CuSnAsP (P2/c) was studied in ML-HSE06, where its estimated E_gap equals 0.00 eV.
Within ML-HSE06, Ba3SrCa4Ni4S12 (Cmcm) is found to have an estimated E_gap of 1.69 eV.
Ag3GaI4 (P63/mmc) was studied in ML-HSE06, where its estimated E_gap equals 2.34 eV.
Within ML-GW (G0W0@r2SCAN), Ca3Zr3As2O14 (I-4m2) is found to have an estimated E_gap of 5.87 eV.
Within ML-HSE06, Ca2Y5ScZnTe7 (Immm) is found to have an estimated E_gap of 0.00 eV.
Within ML-HSE06, C18H12BrN5O (P-1) is found to have an estimated E_gap of 3.14 eV.
BaBi2In2O7 (Cmc21) was studied in ML-HSE06, where its estimated E_gap equals 3.52 eV.
Ca26MgF54 (Fm-3m) was studied in ML-HSE06, where its estimated E_gap equals 9.02 eV.